Be2Fe on Si(111)
functional: ML-r2SCAN meta-GGA
interface energy: 1.6 J/m²